Estimates, from a fitted model

Columns: ML-estimated low-frequency dielectric constant; ML-estimated volume per atom [Å³]; ML-estimated band gap [eV]
Eu2Nd3I13 is 9, 40, 2.40
PdYb2SrO5 is 18, 12.9, 2.67
Bi17As5Pb5O43 is 39, 15.9, 2.85
PbSnSi3O9 is 11, 13.2, 4.61
Sn2Bi2BaO8 is 59, 14.4, 2.99
AgSCSb (space group #57) is 13, 22, 1.92
Y2GePdS6 is 13, 21, 1.68
Rh3PrBa4O10 is 21, 15.3, 1.39